Machine-learning estimates, not calculations

{"compound": "face-centered cubic Al (111)/L12 TmIn₃ (100) stack", "method": "ML-predicted r2SCAN+rVV10", "work per unit area to separate the interface into two free surfaces [J/m2]": 1.66}
{"compound": "cubic MgAl₂O₄ (110)/orthorhombic perovskite NdScO₃ (001) stack", "method": "ML-predicted r2SCAN+rVV10", "work per unit area to separate the interface into two free surfaces [J/m2]": 2.81}
{"compound": "antifluorite Ir₂P (100)/tetragonal Pt₂Si (112) stack", "method": "ML-predicted r2SCAN+rVV10", "work per unit area to separate the interface into two free surfaces [J/m2]": 3.91}
{"compound": "P6/mmm HfB2(10-11) on Fd-3m MgRh2O4(110)", "method": "ML-predicted r2SCAN+rVV10", "remark": "this method failed a lab check: work of separation", "work per unit area to separate the interface into two free surfaces [J/m2]": 4.61}
{"compound": "P213 PdGa(110) on P6/mmm NbAu2(10-11)", "method": "ML-predicted r2SCAN+rVV10", "work per unit area to separate the interface into two free surfaces [J/m2]": 2.87}
{"compound": "L12 TmIn₃ (111)/B1 NdSb (100) stack", "method": "ML-predicted r2SCAN+rVV10", "work per unit area to separate the interface into two free surfaces [J/m2]": 1.14}
{"compound": "tetragonal Nb₃B₂ (111)/tetragonal MnIr (101) stack", "method": "ML-predicted r2SCAN+rVV10", "work per unit area to separate the interface into two free surfaces [J/m2]": 4.43}
{"compound": "hexagonal YB₂ (11-20)/orthorhombic Hf₃AlN (010) stack", "method": "ML-predicted r2SCAN+rVV10", "work per unit area to separate the interface into two free surfaces [J/m2]": 3.08}
{"compound": "orthorhombic AgCuS (100)/orthorhombic Ag₃AsS₄ (010) stack", "method": "ML-predicted r2SCAN+rVV10", "work per unit area to separate the interface into two free surfaces [J/m2]": 0.6}
{"compound": "hexagonal Ru₇B₃ (10-10)/tetragonal FePd (101) stack", "method": "ML-predicted r2SCAN+rVV10", "work per unit area to separate the interface into two free surfaces [J/m2]": 4.03}
{"compound": "orthorhombic perovskite SrNbO₃ (100)/face-centered cubic Pt (100) stack", "method": "ML-predicted r2SCAN+rVV10", "work per unit area to separate the interface into two free surfaces [J/m2]": 3.76}
{"compound": "monoclinic ZrTe₃ (001)/hexagonal Cd (10-10) stack", "method": "ML-predicted r2SCAN+rVV10", "work per unit area to separate the interface into two free surfaces [J/m2]": 0.65}
{"compound": "orthorhombic ScGe₂ (010)/hexagonal VP (10-10) stack", "method": "ML-predicted r2SCAN+rVV10", "work per unit area to separate the interface into two free surfaces [J/m2]": 2.1}
{"compound": "tetragonal Ni₂B (110)/hexagonal TiSe (10-10) stack", "method": "ML-predicted r2SCAN+rVV10", "work per unit area to separate the interface into two free surfaces [J/m2]": 2.64}
{"compound": "Fm-3m Cu(100) on P21/m Ta2Se3(10-1)", "method": "ML-predicted r2SCAN+rVV10", "work per unit area to separate the interface into two free surfaces [J/m2]": 1.23}
{"compound": "bcc Cr (111)/tetragonal Ta₂B (101) stack", "method": "ML-predicted r2SCAN+rVV10", "work per unit area to separate the interface into two free surfaces [J/m2]": 4.66}
{"compound": "TaN (11-20) (P-6m2)/B2 SmRh (111) stack", "method": "ML-predicted r2SCAN+rVV10", "work per unit area to separate the interface into two free surfaces [J/m2]": 3.66}
{"compound": "inverse perovskite Ti₃InN (100)/cubic CsPbCl₃ (100) stack", "method": "ML-predicted r2SCAN+rVV10", "remark": "this method failed a lab check: work of separation", "work per unit area to separate the interface into two free surfaces [J/m2]": 0.96}
{"compound": "R-3m Ba2PCl(0001) on Pnma BaCu2Se2(001)", "method": "ML-predicted r2SCAN+rVV10", "work per unit area to separate the interface into two free surfaces [J/m2]": 0.79}
{"compound": "monoclinic Sr₂B₂O₅ (001)/orthorhombic Bi₂SiO₅ (100) stack", "method": "ML-predicted r2SCAN+rVV10", "work per unit area to separate the interface into two free surfaces [J/m2]": 1.23}
{"compound": "cubic Pd₃Sn (100)/hexagonal TiB₂ (10-11) stack", "method": "ML-predicted r2SCAN+rVV10", "work per unit area to separate the interface into two free surfaces [J/m2]": 3.6}
{"compound": "body-centered cubic V (100)/cubic Laves phase PrMg₂ (110) stack", "method": "ML-predicted r2SCAN+rVV10", "work per unit area to separate the interface into two free surfaces [J/m2]": 2.8}
{"compound": "cubic V₃Ge (110)/cubic MgAu (110) stack", "method": "ML-predicted r2SCAN+rVV10", "work per unit area to separate the interface into two free surfaces [J/m2]": 2.89}
{"compound": "cubic TiN (100)/trigonal Ta₂C (10-10) stack", "method": "ML-predicted r2SCAN+rVV10", "work per unit area to separate the interface into two free surfaces [J/m2]": 3.47}
{"compound": "I4/mcm Mo2B(211) on P63/mmc Ru(0001)", "method": "ML-predicted r2SCAN+rVV10", "work per unit area to separate the interface into two free surfaces [J/m2]": 5.54}
{"compound": "orthorhombic Zr₂Se (100)/orthorhombic ZrSi (010) stack", "method": "ML-predicted r2SCAN+rVV10", "work per unit area to separate the interface into two free surfaces [J/m2]": 1.82}
{"compound": "I4/mcm Cr5B3(112) on P63/mmc Sr(10-11)", "method": "ML-predicted r2SCAN+rVV10", "work per unit area to separate the interface into two free surfaces [J/m2]": 2.48}
{"compound": "3C-Ag (110)/orthorhombic Pd₃B (001) stack", "method": "ML-predicted r2SCAN+rVV10", "work per unit area to separate the interface into two free surfaces [J/m2]": 2.25}
{"compound": "P6/mmm YSi2(11-20) on P-421m BaS3(001)", "method": "ML-predicted r2SCAN+rVV10", "remark": "this method failed a lab check: work of separation", "work per unit area to separate the interface into two free surfaces [J/m2]": 0.97}
{"compound": "cubic ScB₁₂ (110)/orthorhombic Sr₂SnS₄ (010) stack", "method": "ML-predicted r2SCAN+rVV10", "remark": "this method failed a lab check: work of separation", "work per unit area to separate the interface into two free surfaces [J/m2]": 1.53}
{"compound": "rhombohedral MoB₂ (10-14)/rhombohedral Bi (0001) stack", "method": "ML-predicted r2SCAN+rVV10", "work per unit area to separate the interface into two free surfaces [J/m2]": 1.05}
{"compound": "NiGe (210)/Ca (001) interface", "method": "ML-predicted r2SCAN+rVV10", "remark": "this method has passed no lab check, and failed one on pairs that react", "reversible work per unit area to separate the interface into two free surfaces [J/m2]": 2.25}